Surrogate-model predictions

α-Al2O3 (space group R-3c), As on O's site next to interstitial Cr; ML-HSE06; reaction energy gain for As_O(0) + Cr_i(+2) → As_O–Cr_i(+2) 1.37 eV